Surrogate-model predictions

According to ML-estimated r²SCAN+rVV10, tetragonal zinc germanium arsenide (110) on a tetragonal zinc fluoride (100) substrate has a work of separation of 0.47 J/m².

At the ML-estimated r²SCAN+rVV10 level, hexagonal titanium(10-10) on a cubic Ca₃SnO(110) substrate (remark: this method failed a lab check: work of separation) shows a work of separation of 1.67 J/m².

According to ML-estimated r²SCAN+rVV10, I4/mmm Sr2ZnN2(001) on F-43m ZnSe(110) has a work of separation of 0.85 J/m².

At the ML-estimated r²SCAN+rVV10 level, trigonal silver subfluoride (01-11) on a trigonal SrMg₂As₂(10-11) substrate (remark: this method failed a lab check: work of separation) shows a work of separation of 1.31 J/m².

At the ML-estimated r²SCAN+rVV10 level, P63/mmc Ru(10-10) on I-42d AgGaS2(110) (remark: this method failed a lab check: work of separation) shows a work of separation of 2.43 J/m².

According to ML-estimated r²SCAN+rVV10, Mg-terminated magnesium diboride (0001) (aluminium diboride structure) with a rhenium(0001) overlayer (remark: this method has passed no lab check, and failed one on pairs that react) has a work of separation of 3.24 J/m².

According to ML-estimated r²SCAN+rVV10, Pm-3m PrHg(110) on Pnma YFeO3(110) (remark: this method failed a lab check: work of separation) has a work of separation of 2.23 J/m².

At the ML-estimated r²SCAN+rVV10 level, cubic LiZn(110) on a perovskite SrBiO₃(10-1) substrate (remark: this method failed a lab check: work of separation) shows a work of separation of 3.06 J/m².

At the ML-estimated r²SCAN+rVV10 level, trigonal zirconium ditelluride (0001) on a cubic thallium bromide (110) substrate (remark: this method failed a lab check: work of separation) shows a work of separation of 0.28 J/m².

According to ML-estimated r²SCAN+rVV10, cubic xenon(111) on an orthorhombic germanium monosulfide (100) substrate has a work of separation of 0.2 J/m².

According to ML-estimated r²SCAN+rVV10, orthorhombic LaRh(111) on a hexagonal carbon(0001) substrate has a work of separation of 0.61 J/m².

According to ML-estimated r²SCAN+rVV10, scheelite calcium tungstate (001) on a cubic beryllium selenide (100) substrate has a work of separation of 1.11 J/m².